Predictions of a model fitted to DFT for materials that may not exist (not first-principles results).

Calculations on the (111) surface of KCrSi2O6 [Pnc2] (from the bulk band edges) with ML-r²SCAN+U yield an ionization potential of 5.98 eV.